Estimates, from a fitted model

# ML-estimated bulk modulus B [GPa]; ML-estimated heat of formation [eV/atom]
SrCd3C7O15 56 -1.6
TiC0.728S0.182 210 -1.1
V8Ge3Se18 64 -0.73
Ce2W7Cl2O17 121 -2.4
MgO3Zr 161 -3.5
GdAl4Hf2 98 -0.51
TaF6 11.3 -3.1
Be3Al2Ge6O18 154 -2.5
La2CuSnO6 141 -2.7
Fe0.723Co0.3Sb 107 -0.13
RbS3 13.3 -0.63
Nd3Ga2C 73 -0.62
CsC0.15N2.85 18.3 -0.05
Rb3AlH6 16.8 -0.31
NaTlO 27.6 -1.1
Ti3Si0.89Sn0.11C2 182 -0.9